Rough figures, taken from calculations and perturbed at random

| Crystal | Space group | System | Functional | Remark | Result |
|---|---|---|---|---|---|
| o-HfO₂ | Pca2₁ | Si_Hf-Ta_Hf complex | approximate HSE06 | the host may rearrange around Si_Hf–Ta_Hf(+3) | E_bind ((Si_Hf-Ta_Hf)³⁺ from Si_Hf¹⁺ + Ta_Hf¹⁺ + h⁺, positive = bound) 0.44 eV |
| 4H-SiC | P63mc | Ge on Si's site next to interstitial O | approximate HSE06 | at or just beyond a band edge in HSE06 | E_CBM - E(1+/2+) 3.05 eV |